Compound & Space group & Method & Electronic polarizability [Å³ per formula unit] \\
\hline
GeS2 (germanium disulfide) & C2, #5 & ML-DFT-HSE06 & 10 \\
BiMg2N4Ta & I-42m, #121 & ML-DFT-HSE06 & 18 \\
Al7Pb7Sc14Se38 & P-1, #2 & ML-DFT-r2SCAN & 85 \\
K2MgSe4Si & I-42m, #121 & ML-r²SCAN and r²SCAN+rVV10 & 26 \\